Estimated by a model fitted to DFT

1. AlN, migration of the S interstitial, charge state +2: ML-estimated r2SCAN meta-GGA migration barrier 1.69 eV
2. ZnSe, diffusion of Zn-site Mn via Zn vacancies, charge state -1: surrogate HSE06 hybrid DFT migration barrier 1.39 eV
3. Y2O3 (Ia-3), B migration by the interstitial mechanism, bixbyite, charge +1: estimated r2SCAN meta-GGA migration barrier 1.34 eV
4. diamond-cubic C, diffusion of C-site Re via C vacancies, charge state -2: ML-estimated r2SCAN meta-GGA migration barrier 7.39 eV
5. bulk 2H-WS2, migration of the Cr interstitial, charge state +2: ML-r2SCAN meta-GGA migration barrier 1.09 eV
6. Al, migration of the O interstitial: surrogate r2SCAN meta-GGA migration barrier 0.96 eV
7. Ge, migration of the Re interstitial, charge state 0: surrogate r2SCAN meta-GGA migration barrier 1 eV
8. zincblende ZnS, diffusion of Zn-site Si via Zn vacancies, charge state -2: surrogate r2SCAN meta-GGA migration barrier 1.67 eV